Estimates for ideal, clean interfaces

[estimated r2SCAN+rVV10] cubic iron(110)/monoclinic neodymium disulfide (100) stack (remark: this method failed a lab check: work of separation): W_sep = 1.9 J/m2
[estimated r2SCAN+rVV10] trigonal MgBe2N2(0001)/orthorhombic Li2PdO2(011) stack: W_sep = 1 J/m2
[estimated r2SCAN+rVV10] tetragonal titanium trialuminide (112)/rhombohedral potassium bromate (11-20) stack (remark: this method failed a lab check: work of separation): W_sep = 5.2 J/m2
[estimated r2SCAN+rVV10] hexagonal dysprosium(10-11)/D88 pentatitanium trisilicide (0001) stack: W_sep = 2.8 J/m2
[estimated r2SCAN+rVV10] tetragonal trinickel phosphide (110)/rhombohedral RbErS2(10-14) stack (remark: this method failed a lab check: work of separation): W_sep = 0.9 J/m2
[estimated r2SCAN+rVV10] cubic Co2MnSi(111)/cubic calcium(100) stack: W_sep = 2.8 J/m2
[estimated r2SCAN+rVV10] hexagonal Nb3Se4(11-20)/orthorhombic silver sulfate (111) stack (remark: this method failed a lab check: work of separation): W_sep = 0.7 J/m2
[estimated r2SCAN+rVV10] P63/mmc Tc(10-10) on P6/mmm CoSn(0001): W_sep = 5 J/m2
[estimated r2SCAN+rVV10] P42/mnm TaO2(110) on P4/mmm FeNi(001): W_sep = 2.3 J/m2
[estimated r2SCAN+rVV10] hexagonal thulium(0001)/orthorhombic V2B3(111) stack: W_sep = 3.9 J/m2
[estimated r2SCAN+rVV10] P4/mmm TiAlN2(001) [rock salt (100)] on P63/mmc Ti2InN(10-10): W_sep = 2 J/m2
[estimated r2SCAN+rVV10] α-Ga(111)/zircon-type hafnium silicate (100) stack (remark: this method failed a lab check: work of separation): W_sep = 0.8 J/m2
[estimated r2SCAN+rVV10] cubic ScPt3(111)/rhombohedral sodium bismuthate (0001) stack (remark: this method failed a lab check: work of separation): W_sep = 3.5 J/m2
[estimated r2SCAN+rVV10] cubic Laves phase YRh2(110)/tetragonal trinickel phosphide (100) stack: W_sep = 3.6 J/m2
[estimated r2SCAN+rVV10] CsCl-type YbPd(110)/tetragonal barium tungstate (001) stack (remark: this method failed a lab check: work of separation): W_sep = 1 J/m2
[estimated r2SCAN+rVV10] rhombohedral copper indium oxide (11-20)/matlockite-type neodymium oxychloride (001) stack: W_sep = 0.6 J/m2
[estimated r2SCAN+rVV10] cubic beryllium sulfide (110)/cubic copper(I) iodide (110) stack: W_sep = 0.2 J/m2
[estimated r2SCAN+rVV10] trigonal Co2AlSi2(01-11)/cubic ceria(111) stack (remark: this method failed a lab check: work of separation): W_sep = 1.6 J/m2
[estimated r2SCAN+rVV10] orthorhombic ZrPtGe(101)/NaCl-type terbium arsenide (100) stack: W_sep = 1.8 J/m2
[estimated r2SCAN+rVV10] monoclinic Co2Al9(101)/orthorhombic tungsten ditelluride (001) stack: W_sep = 1.1 J/m2
[estimated r2SCAN+rVV10] cubic TaIr3(111)/cubic calcium sulfide (100) stack (remark: this method failed a lab check: work of separation): W_sep = 1.3 J/m2
[estimated r2SCAN+rVV10] tetragonal tungsten disilicide (101)/NaCl-type thorium monoselenide (100) stack: W_sep = 2.4 J/m2
[estimated r2SCAN+rVV10] tetragonal zinc silicon arsenide (101)/tetragonal AlInAs2(001) [zincblende (100)] stack: W_sep = 0.8 J/m2
[estimated r2SCAN+rVV10] monoclinic Ta6S(10-1)/rhombohedral aluminum carbide (0001) stack (remark: this method failed a lab check: work of separation): W_sep = 1.8 J/m2
[estimated r2SCAN+rVV10] hafnium carbide (110) (rock salt type)/gold(001) interface (remark: this method has passed no lab check, and failed one on pairs that react): W_sep = 3.1 J/m2
[estimated r2SCAN+rVV10] I4/mmm Gd2BiO2(101) on Pbcn V2C(110): W_sep = 3 J/m2
[estimated r2SCAN+rVV10] tetragonal CsAuCl3(112)/cubic cesium hexachlorostannate (110) stack: W_sep = 0.2 J/m2
[estimated r2SCAN+rVV10] tetragonal zirconium silicon sulfide (001)/hexagonal close-packed osmium(0001) stack: W_sep = 2 J/m2
[estimated r2SCAN+rVV10] t-HfO2(001)/tetragonal manganese dioxide (100) stack: W_sep = 1.9 J/m2
[estimated r2SCAN+rVV10] orthorhombic Hf3AlN(021)/orthorhombic CsCuO(100) stack (remark: this method failed a lab check: work of separation): W_sep = 1.6 J/m2
[estimated r2SCAN+rVV10] C15 PrPt2(110)/cubic ZrRh3(110) stack: W_sep = 4.2 J/m2
[estimated r2SCAN+rVV10] Mo-terminated trimolybdenum silicide (110) (A15 type)/beryllium(0001) interface (remark: this method has passed no lab check, and failed one on pairs that react): W_sep = 4.3 J/m2